Machine-learning estimates, not calculations

{"formula": "film of cubic PtAl(111) on orthorhombic ZrPtGe(001)", "xc": "estimated r2SCAN+rVV10", "separation work [J/m²]": 3.76}
{"formula": "film of hexagonal thulium(10-10) on cubic sodium bromide (100)", "xc": "estimated r2SCAN+rVV10", "remark": "this method failed a lab check: work of separation", "separation work [J/m²]": 0.5}
{"formula": "film of cubic calcium(110) on orthorhombic Bi2TeO5(100)", "xc": "estimated r2SCAN+rVV10", "remark": "this method failed a lab check: work of separation", "separation work [J/m²]": 1.06}
{"formula": "film of cubic dititanium carbide (110) on rhombohedral boron subarsenide (10-11)", "xc": "estimated r2SCAN+rVV10", "remark": "this method failed a lab check: work of separation", "separation work [J/m²]": 4.59}
{"formula": "Pm-3m LaCd(100) on P42/nmc HfO2(001)", "xc": "estimated r2SCAN+rVV10", "remark": "this method failed a lab check: work of separation", "separation work [J/m²]": 1.69}
{"formula": "film of tetragonal bismuth oxyfluoride (001) on cubic silicon(110)", "xc": "estimated r2SCAN+rVV10", "separation work [J/m²]": 0.95}
{"formula": "Im-3m Nb(111) on Fm-3m Co2FeSi(100)", "xc": "estimated r2SCAN+rVV10", "separation work [J/m²]": 5.02}
{"formula": "film of half-Heusler niobium iron antimonide (110) on monoclinic zinc metavanadate (001)", "xc": "estimated r2SCAN+rVV10", "separation work [J/m²]": 1.39}
{"formula": "film of MAX-phase Ti2GaN(0001) on orthorhombic Ca3VN3(100)", "xc": "estimated r2SCAN+rVV10", "remark": "this method failed a lab check: work of separation", "separation work [J/m²]": 1.66}
{"formula": "film of tetragonal titanium trialuminide (101) on tetragonal scandium vanadate (110)", "xc": "estimated r2SCAN+rVV10", "remark": "this method failed a lab check: work of separation", "separation work [J/m²]": 2.16}
{"formula": "film of cubic dititanium carbide (111) on C15 HfMo2(111)", "xc": "estimated r2SCAN+rVV10", "separation work [J/m²]": 5.69}
{"formula": "Pm-3n V3Sb(100) on Pnma LaBO3(101)", "xc": "estimated r2SCAN+rVV10", "remark": "this method failed a lab check: work of separation", "separation work [J/m²]": 1.51}
{"formula": "film of C49 zirconium disilicide (010) on bcc niobium(110)", "xc": "estimated r2SCAN+rVV10", "separation work [J/m²]": 4.74}
{"formula": "film of trigonal hafnium ditelluride (0001) on hexagonal Nb5N6(0001)", "xc": "estimated r2SCAN+rVV10", "separation work [J/m²]": 1.48}
{"formula": "film of hexagonal Ta2AlC(0001) on anti-ThCr2Si2-type La2BiO2(101)", "xc": "estimated r2SCAN+rVV10", "separation work [J/m²]": 2.31}
{"formula": "film of antifluorite sodium oxide (111) on hexagonal zinc sulfide (0001)B", "xc": "estimated r2SCAN+rVV10", "separation work [J/m²]": 0.38}
{"formula": "film of cubic zirconium carbide (100) on tetragonal Nb4O5(101)", "xc": "estimated r2SCAN+rVV10", "separation work [J/m²]": 2.14}
{"formula": "interface between gold(111) and tungsten disilicide (101) (molybdenum disilicide structure)", "xc": "estimated r2SCAN+rVV10", "remark": "this method has passed no lab check, and failed one on pairs that react", "ideal work of separation (W_sep) [J/m²]": 2.42}
{"formula": "I4/mcm Fe2B(211) on Cmcm TiSi2(021)", "xc": "estimated r2SCAN+rVV10", "separation work [J/m²]": 3.56}
{"formula": "film of antiperovskite Ti3AlN(100) on tetragonal hafnium oxide (001)", "xc": "estimated r2SCAN+rVV10", "remark": "this method failed a lab check: work of separation", "separation work [J/m²]": 1.91}
{"formula": "film of hcp lutetium(0001) on hexagonal lead iodide (0001)", "xc": "estimated r2SCAN+rVV10", "remark": "this method failed a lab check: work of separation", "separation work [J/m²]": 1.22}
{"formula": "film of cubic hafnium dodecaboride (111) on kagome CoSn(0001)", "xc": "estimated r2SCAN+rVV10", "separation work [J/m²]": 5.45}
{"formula": "film of hexagonal Nb4AlC3(0001) on α-Mg3Sb2(0001)", "xc": "estimated r2SCAN+rVV10", "remark": "this method failed a lab check: work of separation", "separation work [J/m²]": 2.22}
{"formula": "C2/m Nb2Se(100) on Cmcm TlI(010)", "xc": "estimated r2SCAN+rVV10", "remark": "this method failed a lab check: work of separation", "separation work [J/m²]": 0.72}